Estimates for ideal, clean interfaces

L12 ScRh3(100)/D03 LaMg3(111) interface by surrogate r2SCAN+rVV10 -> work of separation 3.6 J/m²
hexagonal TaB2(0001)/cubic AcH2(110) interface by surrogate r2SCAN+rVV10 -> work of separation 1.9 J/m²
AuCu3-type TmIn3(110)/L12 VIr3(100) interface by surrogate r2SCAN+rVV10 -> work of separation 3.7 J/m²
hexagonal AuSn(10-11)/cubic DyH2(111) interface by surrogate r2SCAN+rVV10 -> work of separation 1.7 J/m²
trigonal HfTe2(0001)/cubic CaS(100) interface by surrogate r2SCAN+rVV10 (remark: this method failed a lab check: work of separation) -> work of separation 0.3 J/m²
cubic CsPbBr3(110)/cubic CdTe(110) interface by surrogate r2SCAN+rVV10 -> work of separation 0.3 J/m²
orthorhombic NbB(001)/hexagonal CuS(0001) interface by surrogate r2SCAN+rVV10 -> work of separation 2.9 J/m²
rock-salt NdSb(100)/fcc Ag(110) interface by surrogate r2SCAN+rVV10 -> work of separation 1.2 J/m²
monoclinic TaSe3(001)/InSe(0001) (P63/mmc) interface by surrogate r2SCAN+rVV10 (remark: this method failed a lab check: work of separation) -> work of separation 0.2 J/m²
α-BaCu2S2(001)/cubic Li2Te(111) interface by surrogate r2SCAN+rVV10 -> work of separation 0.7 J/m²
cubic Sc3InN(100)/fcc Al(110) interface by surrogate r2SCAN+rVV10 -> work of separation 2.1 J/m²
Ce(001) on top of C-terminated WC(0001) (tungsten carbide structure) by surrogate r2SCAN+rVV10 (remark: this method has passed no lab check, and failed one on pairs that react) -> work of separation 6.1 J/m²
hexagonal Dy(10-11)/trigonal SrZn2As2(0001) interface by surrogate r2SCAN+rVV10 (remark: this method failed a lab check: work of separation) -> work of separation 2.1 J/m²
trigonal Er2O2Se(01-11)/cubic Si(110) interface by surrogate r2SCAN+rVV10 -> work of separation 1.3 J/m²
orthorhombic ThS2(001)/rhombohedral Fe2O3(0001) interface by surrogate r2SCAN+rVV10 -> work of separation 1.6 J/m²
Fe(110) on top of Al2SiO5(101) (andalusite structure) by surrogate r2SCAN+rVV10 (remark: this method failed a lab check: a work of adhesion's change between two substrates) -> work of separation 1.2 J/m²
cubic LuMg(100)/tetragonal CaMoO4(101) interface by surrogate r2SCAN+rVV10 (remark: this method failed a lab check: work of separation) -> work of separation 2.3 J/m²
Fm-3m Au(110) on Pm-3m BaSnO3(110) by surrogate r2SCAN+rVV10 (remark: this method failed a lab check: work of separation) -> work of separation 1.2 J/m²
tetragonal BaNb4O6(001)/palmierite-type Ba3V2O8(0001) interface by surrogate r2SCAN+rVV10 (remark: this method failed a lab check: work of separation) -> work of separation 0.8 J/m²
fluorite-type NiSi2(111)/orthorhombic Ca2SnO4(010) interface by surrogate r2SCAN+rVV10 (remark: this method failed a lab check: work of separation) -> work of separation 2.1 J/m²
P63/mmc Cd(0001) on Fd-3m LuRh2(111) by surrogate r2SCAN+rVV10 -> work of separation 2.9 J/m²
P63/mcm Sc5Ge3(10-10) on Pnma GdScO3(001) by surrogate r2SCAN+rVV10 (remark: this method failed a lab check: work of separation) -> work of separation 2.4 J/m²
B2 HoMg(110)/cubic LaPt2(110) interface by surrogate r2SCAN+rVV10 -> work of separation 3 J/m²
hexagonal LiPd(10-10)/tetragonal Ba3TiS5(001) interface by surrogate r2SCAN+rVV10 (remark: this method failed a lab check: work of separation) -> work of separation 1 J/m²
Pt3Sn(111) on top of Sr-terminated SrZrO3(010) (orthorhombic perovskite structure) by surrogate r2SCAN+rVV10 (remark: this method failed a lab check: a work of adhesion's change between two substrates) -> work of separation 1.2 J/m²
cubic YMg(100)/cubic AgBr(100) interface by surrogate r2SCAN+rVV10 (remark: this method failed a lab check: work of separation) -> work of separation 2.4 J/m²
Pm-3m HoMg(100) on I-43d Sc4C3(110) by surrogate r2SCAN+rVV10 (remark: this method failed a lab check: work of separation) -> work of separation 2.5 J/m²
P63/m Nb3S4(11-20) on P4/mmm PdHg(101) by surrogate r2SCAN+rVV10 -> work of separation 0.8 J/m²
C2/m Ta2Te3(20-1) on Fm-3m RbCl(100) by surrogate r2SCAN+rVV10 (remark: this method failed a lab check: work of separation) -> work of separation 0.2 J/m²
cubic SrTiO3(100)/tetragonal AlGaAs2(100) [zincblende (110)] interface by surrogate r2SCAN+rVV10 -> work of separation 1 J/m²
cubic CoAl(110)/trigonal AgScSe2(10-12) interface by surrogate r2SCAN+rVV10 (remark: this method failed a lab check: work of separation) -> work of separation 1.5 J/m²
Ga(010) on top of SrHfO3(001) (orthorhombic perovskite structure) by surrogate r2SCAN+rVV10 (remark: this method failed a lab check: a work of adhesion's change between two substrates) -> work of separation 1.2 J/m²